crystal & space group & functional & remark & estimated dE_g^dir/d ln V [eV] \\
\hline
trigonal Ti₉Ga₃PbO₂₀ & #147 & ML-r²SCAN+U & - & 1.48 \\
orthorhombic VMnO₆ & #38 & ML-r2SCAN meta-GGA & - & 0.79 \\
rhombohedral NaCr(NH₃)₆(ClO₄)₂Cl₂ & #148 & ML-r²SCAN+U+rVV10 & - & -1.64 \\
Li2OsO3 & P21/c & ML-r2SCAN meta-GGA & - & 0.87 \\
tetragonal TbCrSe₃ & #113 & ML-r2SCAN meta-GGA & 4f levels left out & 0.84 \\
Cr2W3O12 & Pbcn & ML-r²SCAN+U & - & 0.64 \\
Na2LiScCl6 & R3 & ML-r2SCAN meta-GGA & - & -0.38 \\
KLuAl4NCl3O9 & P-1 & ML-r2SCAN meta-GGA & - & -1.28 \\
rhombohedral YNbF₆ & #166 & ML-r2SCAN meta-GGA & - & 0.04 \\
triclinic RbGd(SnO₃)₂ & #2 & ML-r2SCAN meta-GGA & - & -3.23 \\
rhombohedral Rb₂NaAlF₆ & #166 & ML-r2SCAN meta-GGA & - & -7.58 \\
Zr2SiAg3Te3O18 & Cmcm & ML-r2SCAN meta-GGA & - & -1.71 \\
monoclinic GaTaO₄ & #15 & ML-r2SCAN meta-GGA & - & -2.05 \\
monoclinic NaCrV₂O₇ & #13 & ML-r²SCAN+U & - & 1.46 \\
orthorhombic Ba₂CrF₆ & #64 & ML-r²SCAN+U & - & 3.22 \\
monoclinic MgMnMo₂O₈ & #12 & ML-r²SCAN+U & - & 5.66 \\